Estimates, from a fitted model

For each compound: ML-estimated out-of-plane lattice constant [ångströms]; ML-estimated polycrystalline shear modulus [gigapascals]; ML-estimated bulk modulus K [GPa]; ML-estimated highest phonon frequency [cm^-1]; ML-estimated volume per atom [Å³]
Mn$_{0.61}$Fe$_{0.39}$NiGe (space group P6$_{3}$/mmc) is 5.5, 60, 135, 307, 12.69
RbGaBaP$_{2}$ (space group I4/mmm) is 13.0, 17.3, 30.4, 340, 29.6
Hf2NC (space group P63/mmc) is 11.2, 194, 273, 616, 11.99
K$_{3}$TeNO$_{3}$ (space group R3c) is 10.8, 11.5, 25.0, 999, 19.86
Cu$_{2}$Ti$_{2}$Ba$_{2}$Gd$_{2}$O$_{11}$ (space group P4/mmm) is 11.1, 76, 126, 723, 12.56
AuTeSi$_{2}$ (space group P-3m1) is 10.7, 25.1, 56, 446, 22.4
RbMo0.3Zr1.7P3O12 (space group R-3c, #167) is 17.6, 42.7, 63, 1237, 14.55
MnNa$_{2}$F$_{6}$ (space group P-3m1) is 6.4, 15.8, 29.4, 635, 12.83
Tb$_{0.5}$Lu$_{0.5}$ (space group R-3m) is 10.6, 24.9, 44.5, 124, 30.4
Ti$_{2}$N$_{0.95}$B$_{0.05}$Cl (space group R-3m) is 24.1, 59, 107, 641, 13.90
Nb$_{2}$OS$_{2}$ (space group P-3m1) is 9.7, 62, 116, 585, 16.05
CdCrCe (space group P-62m) is 4.37, 24.3, 59, 214, 23.2
Ce$_{3}$Ag$_{0.81}$Ge$_{0.2}$V$_{0.8}$O$_{7}$ (space group P6$_{3}$) is 6.8, 49.5, 123, 753, 14.59
Ba2CrNbS6 (space group P63/mmc) is 12.1, 30.0, 53, 417, 22.8
C8HF6Cs2O3Os (space group P-421m) is 9.4, 7.2, 13.1, 2428, 16.35
Zn$_{2}$NiSr$_{2}$Se$_{2}$O$_{2}$ (space group I4/mmm) is 23.0, 36.5, 66, 504, 17.53
PdSb$_{2}$Si$_{2}$ (space group P4/nmm) is 10.9, 35.6, 82, 394, 21.4
Mo$_{2}$Ag$_{6}$BrO$_{7}$F$_{3}$ (space group P3m1) is 7.3, 11.4, 57, 827, 15.18
EuAsRuO (space group P4/nmm) is 10.5, 44.4, 85, 479, 17.78
NiIn$_{5}$La (space group P4/mmm) is 7.8, 33.6, 68, 186, 23.3
Mn$_{2}$Nb$_{2}$Zn$_{1.84}$Na$_{0.16}$O$_{9}$ (space group P3c1) is 12.4, 56, 150, 802, 11.51
rhombohedral Na<sub>2</sub>Pb(NH<sub>2</sub>)<sub>6</sub> (space group No. 148) is 12.2, 11.3, 18.4, 3251, 10.74
Sc$_{2}$Pr$_{2}$Si$_{2}$N (space group I4/mmm) is 15.2, 54, 91, 487, 20.8
FeSiO$_{3}$F (space group P-62c) is 8.6, 52, 92, 1078, 11.78
AsPSe (space group P4/nmm) is 7.9, 13.2, 18.3, 440, 24.7
InNi$_{2}$Nd$_{2}$ (space group P4/mbm) is 3.47, 30.3, 67, 204, 21.7
PrGa2Ni (space group I4mm) is 8.9, 41.1, 88, 240, 19.18
GdSb2Cu (space group I4/mmm) is 10.5, 28.7, 72, 183, 22.8
Hf$_{3}$O$_{4}$Sb$_{4}$ (space group I-42m) is 9.6, 40.9, 82, 530, 18.78
CdAl$_{4}$As$_{4}$S (space group R3m) is 46.4, 35.7, 72, 424, 23.0
Sn2PdPt (space group P63/mmc) is 7.0, 42.3, 127, 206, 19.38
Zr$_{2}$In$_{0.9}$N$_{0.1}$C (space group P6$_{3}$/mmc) is 17.5, 88, 136, 568, 17.54